Surrogate-model predictions

rhombohedral LaAlO3 in R-3c, substitutional Sc on the Al site immediately neighbouring one Ca atom in place of a host Al atom by surrogate HSE06 -> binding energy of the +1 complex 0.12 eV
wurtzite AlN, Cd on Al's site next to Mn on Al's site by surrogate HSE06 -> pair binding energy at total charge +1 0.97 eV